Properties predicted by machine learning for real and hypothetical materials (not simulated directly).

Compound; Functional; Smallest cross-interface atomic separation [angstrom]
Fm-3m ZrC(100) on Fd-3m Si(110), fit 2; ML-r2SCAN+rVV10; 1.86
I4/mcm SrS2(112) on R-3c Fe2O3(01-12); ML-r2SCAN+rVV10; 2.33